Estimates from a network trained on simulations for known or invented materials:

We ran ML-DFT-r2SCAN on Zr2VSnRu2 [Pnma] and found that its absorptive part of the interband relative permittivity at 0.75 eV is 42.
We ran ML-DFT-r2SCAN on LiNi4Si [Cmmm] and found that its absorptive part of the interband relative permittivity at 0.75 eV is 52.
We ran ML-DFT-r2SCAN on SrCa2MgNi [P4/mmm] and found that its absorptive part of the interband relative permittivity at 0.75 eV is 33.
We ran ML-DFT-r2SCAN on EuIn7Si2Au16 [I4/mmm, No. 139] and found that its absorptive part of the interband relative permittivity at 0.75 eV is 79.
When Zr4Ta2NbFe2 [P-1] is calculated with ML-DFT-r2SCAN, the absorptive part of the interband relative permittivity at 0.75 eV is 69.
We ran ML-DFT-r2SCAN on Mn3Al2 [P4/mbm, No. 127] and found that its absorptive part of the interband relative permittivity at 0.75 eV is 43.
When Nd12Re5C15 [P-62m, No. 189] is calculated with ML-DFT-r2SCAN, the absorptive part of the interband relative permittivity at 0.75 eV is 13.
We ran ML-r2SCAN+rVV10 on Bi10Te3 [R-3m, No. 166] and found that its absorptive part of the interband relative permittivity at 0.75 eV is 42.
When Zr3Ge12Ru2Rh26 [Cmm2] is calculated with ML-DFT-r2SCAN, the absorptive part of the interband relative permittivity at 0.75 eV is 56.
We ran ML-DFT-r2SCAN on Sr2MgGa7 [P-4m2] and found that its absorptive part of the interband relative permittivity at 0.75 eV is 27.
When Ru3Ir2Sn3 [P-62m] is calculated with ML-DFT-r2SCAN, the absorptive part of the interband relative permittivity at 0.75 eV is 53.
When Ir3InSb2 [Cmcm, No. 63] is calculated with ML-DFT-r2SCAN, the absorptive part of the interband relative permittivity at 0.75 eV is 31.
We ran ML-DFT-r2SCAN on Sr2Au4In5 [Immm] and found that its absorptive part of the interband relative permittivity at 0.75 eV is 64.
We ran ML-DFT-r2SCAN on La4Sc3GaPt8 [R3m] and found that its absorptive part of the interband relative permittivity at 0.75 eV is 47.
When TiPt8Mo3 [P3m1, No. 156] is calculated with ML-DFT-r2SCAN, the absorptive part of the interband relative permittivity at 0.75 eV is 79.
We ran ML-DFT-r2SCAN on HfIr2Ag [P4/mmm, No. 123] and found that its absorptive part of the interband relative permittivity at 0.75 eV is 29.
When Cu4Au5Ge [P4/mmm, No. 123] is calculated with ML-DFT-r2SCAN, the absorptive part of the interband relative permittivity at 0.75 eV is 60.
We ran ML-DFT-r2SCAN on Tm2IrGa3 [Cm, No. 8] and found that its absorptive part of the interband relative permittivity at 0.75 eV is 43.
When Sr2Pd9Bi [P4/mmm, No. 123] is calculated with ML-DFT-r2SCAN, the absorptive part of the interband relative permittivity at 0.75 eV is 43.
We ran ML-DFT-r2SCAN on Ti6SnN3 [Cmcm] and found that its absorptive part of the interband relative permittivity at 0.75 eV is 47.
When SnSbPd12Ru3Au3 [R3m, No. 160] is calculated with ML-DFT-r2SCAN, the absorptive part of the interband relative permittivity at 0.75 eV is 81.
We ran ML-DFT-r2SCAN on Ag3GaAl6 [P-3m1, No. 164] and found that its absorptive part of the interband relative permittivity at 0.75 eV is 118.
We ran ML-DFT-r2SCAN on YZrNi2As2 [P-3m1] and found that its absorptive part of the interband relative permittivity at 0.75 eV is 18.
When ErAuSn [P63mc] is calculated with ML-DFT-r2SCAN, the absorptive part of the interband relative permittivity at 0.75 eV is 7.
We ran ML-DFT-r2SCAN on MgSi2As3 [Imm2, No. 44] and found that its absorptive part of the interband relative permittivity at 0.75 eV is 2.5.
We ran ML-DFT-r2SCAN on Pd2InGa [Cm, No. 8] and found that its absorptive part of the interband relative permittivity at 0.75 eV is 41.
We ran ML-DFT-r2SCAN on LuPdHg [P-62m, No. 189] and found that its absorptive part of the interband relative permittivity at 0.75 eV is 53.
When Sc4Ti2InGe4 [Amm2, No. 38] is calculated with ML-DFT-r2SCAN, the absorptive part of the interband relative permittivity at 0.75 eV is 32.
When ScNbAuZn [F-43m, No. 216] is calculated with ML-DFT-r2SCAN, the absorptive part of the interband relative permittivity at 0.75 eV is 46.
When Ag15Zn4Sn [P4/mmm, No. 123] is calculated with ML-DFT-r2SCAN, the absorptive part of the interband relative permittivity at 0.75 eV is 44.
When Y2Rh4Ge3C [P4mm, No. 99] is calculated with ML-DFT-r2SCAN, the absorptive part of the interband relative permittivity at 0.75 eV is 37.
We ran ML-DFT-r2SCAN on LiNb3Ag2Se9 [Cmcm] and found that its absorptive part of the interband relative permittivity at 0.75 eV is 6.